Estimates from a network trained on simulations.

According to ML-r2SCAN, a (10-12)-oriented surface of SrAuAs (#194) has an electron work function of 3.33 eV.
According to ML-r2SCAN, Ti solute in Ta at 600 K has a grain boundary segregation free energy of -0.41 eV.
According to ML-HSE06, Au7CaMoBi7F48 (#1) has a predicted electronic band gap of 2.55 eV.
According to ML-HSE06, melilite-type Sr2MnGe2O7 has a predicted electronic band gap of 3.43 eV.
At the ML-r2SCAN level, Y2Ni7GeB5W4 (#123) shows a bulk modulus K of 222 GPa.
According to ML-r2SCAN, Sc5Y4Ru6 (#71) has an average linear thermal expansion coefficient at 300 K of 8.8 ×10⁻⁶ K⁻¹.
According to ML-r2SCAN, the dilute limit of As doping in Sn (tin) (#227) has a solution enthalpy referenced to the pure solute element of 0.19 eV.
According to ML-r2SCAN, the CoHf/HfO2 interface (remark: a learned potential made the glass) has an ideal work of separation with unrelaxed surfaces of 3.55 J m⁻².